# Machine-learning estimates for real and hypothetical materials (not first-principles results)

With ML-r2SCAN+rVV10 with HSE06 band edges, we obtain for Si on Mg's site in MgAl3SiP5 (space group P1) (remark: further charges may be stable) a transition level above valence band (0/-1) of 2.4 eV.
Calculations on NiMn5O12 (space group C2/m) with ML-hybrid DFT (HSE06) yield an estimated band gap of 2.7 eV.
Calculations on a neutral missing B atom (VB) in ScFe₃B₂ (space group P6/mmm) (boron chemical potential at its upper limit) with ML-DFT (r2SCAN) yield a formation energy of 1.9 eV.
With ML-hybrid DFT (HSE06), we obtain for a C substitutional on S (CS) in lapieite (CuNiSbS₃) (remark: further charges may be stable) a transition level above valence band (0/-1) of 0.3 eV.
With ML-r2SCAN+U, we obtain for InGeCuO₆ (space group P4₂nm) (remark: without LO-TO splitting) a highest zone-center phonon frequency of 765 cm⁻¹.
With ML-DFT (r2SCAN), we obtain for LaOF (space group P4/nmm) an electronic permittivity of 3.4.
Calculations on Pb in Ag at 500 K with ML-DFT (r2SCAN) yield a free energy of segregation to grain boundaries of -0.3 eV.
Calculations on EuGd₂S₄ (space group I4̄2d) with ML-DFT (r2SCAN) (remark: without LO-TO splitting) yield a highest zone-center phonon frequency of 297 cm⁻¹.
With ML-r2SCAN with HSE06 band edges, we obtain for Se on the Al site (SeAl) in Bi₂Al₄Se₉ (space group P3̄c1) (in the growth limit that most favours this defect) (remark: further charges may be stable) a formation energy with Fermi level in mid gap of 1.3 eV.
With ML-DFT (r2SCAN), we obtain for ScNb6Ge (space group P-1) an estimated band gap of 0.0 eV.
With ML-hybrid DFT (HSE06), we obtain for Ca4Cd[Tl4O6(OH)6](CO3)2 (space group C2/m) an electronic permittivity of 3.5.
Calculations on RuGa on InAs(001) with ML-r2SCAN with HSE06 band edges (remark: this method failed a lab check) yield an electron barrier of -0.3 eV.
Calculations on Y2Ga3Fe12As4Pb (space group P1) with ML-r2SCAN+rVV10 yield a bulk modulus of 112 GPa.
With ML-HSE06+SOC, we obtain for Al₀.₆₂₅Ga₀.₃₇₅Sb/In₀.₀₆₂₅Al₀.₉₃₇₅As₀.₀₆₂₅Sb₀.₉₃₇₅, pseudomorphic on GaSb(001) (remark: this method failed a lab check) an electron barrier from the first layer into the second of 0.0 eV.
With ML-r2SCAN+rVV10 with HSE06 band edges, we obtain for Bi₂O₂Se(112) covered by rhombohedral CuAlO₂(011̄2) a valence offset (film less substrate) of -0.3 eV.
Calculations on Na2CaMgSb2 (space group C2/c) with ML-r2SCAN+rVV10 yield a mean electron effective mass of 0.4 electron masses.
Calculations on Se vacancy in MgSe (space group P63mc) with ML-DD-RSH-CAM (remark: further charges may be stable) yield a transition level above valence band (0/-1) of 4.5 eV.
With ML-DFT (r2SCAN), we obtain for an isolated Co impurity in palladium a heat of solution from its element of -0.1 eV.
Calculations on HfThTaAl₂ReW₃ (space group Cm) with ML-DFT (r2SCAN) yield a formation energy of -0.2 eV per atom.
Calculations on the (001) Zr₁₄Zn₂Fe₈Ir surface (space group P2₁) with ML-DFT (r2SCAN) yield a work function of 3.6 eV.
Calculations on CuAl₂(110)/Ag₃AsS₄(110) with ML-r2SCAN+rVV10 with HSE06 band edges (remark: this method failed a lab check) yield an electron barrier of 0.5 eV.
Calculations on the (110) Cs₂LiDyBr₆ surface (space group Fm3̄m) (from the bulk band edges) with ML-r2SCAN+rVV10 (remark: 4f levels left out) yield an ionization potential of 7.3 eV.
Calculations on La₈As₃P₉Rh₁₄ (space group Pmn2₁) with ML-DFT (r2SCAN) yield a bulk modulus of 139 GPa.
With ML-DFT (r2SCAN), we obtain for SrAu₂PdGe (space group Imm2) a plasma frequency of 4.8 eV.
With ML-HSE06+SOC, we obtain for Al₀.₁₂₅Ga₀.₈₇₅As/Al₀.₈₇₅Ga₀.₁₂₅As₀.₈₁₂₅P₀.₁₈₇₅, pseudomorphic on GaP(001) (remark: this method failed a lab check) a hole barrier from the first layer into the second of 0.6 eV.
With ML-r2SCAN+rVV10, we obtain for Ti–La–Nb–Al–O glass (18.6 at.% Ti, 7.8 at.% La, 6.1 at.% Nb, 1.4 at.% Al and 66.2 at.% O) (remark: a learned potential made the glass) a formation energy of -3.4 eV/atom.
With ML-DFT (r2SCAN), we obtain for NaYSi₂O₅·2H₂O (space group C2/c) (remark: without LO-TO splitting) a highest zone-center phonon frequency of 3672 cm⁻¹.
Calculations on Ru(112̄0)/GeS monolayer with ML-r2SCAN+rVV10 with HSE06 band edges (remark: this method failed a lab check) yield an electron barrier of 0.9 eV.
Calculations on AsTeSe glass (atomic ratio As:Te:Se = 22:60:18) with ML-hybrid DFT (HSE06) (remark: a learned potential made the glass) yield an estimated gap without tail states of 1.4 eV.
Calculations on CeCdAsPO₈ (space group R3m) with ML-r2SCAN+U yield a formation energy of -2.4 eV per atom.
Calculations on Hf(0001) on V2C(111) (ζ-Fe2N structure) with ML-r2SCAN+rVV10 (remark: this method failed a lab check) yield a work of separation of 4.2 J/m².
With ML-DFT (r2SCAN), we obtain for HfNiBP (space group P4/nmm) a plasma frequency of 3.7 eV.